Surrogate-model predictions

| Compound | Symmetry | System | Theory | Remark | Result |
|---|---|---|---|---|---|
| monoclinic ZrO2 | - | Cu-P pair (Cu_i–P_Zr) | ML-predicted hybrid DFT (HSE06) | shallow levels aren't counted | E(2+/0) - E_VBM 3.72 eV |
| 4H-SiC | - | F-B pair (F_i–B_C) | ML-hybrid DFT (HSE06) | - | Eb for B_C⁻ + F_i⁻ -> (B_C-F_i)²⁻ (energy released on pairing) -0.35 eV |
| bixbyite In2O3 | - | vacancy-C pair (VIn–CO) | ML-predicted hybrid DFT (HSE06) | shallow levels aren't counted | E_CBM - E(5+/3+) 1.28 eV |
| monoclinic HfO2 | P2_1/c | La-As pair (LaHf–AsHf) | estimated hybrid DFT (HSE06) | - | Eb for neutral defects (energy released on pairing) 3.53 eV |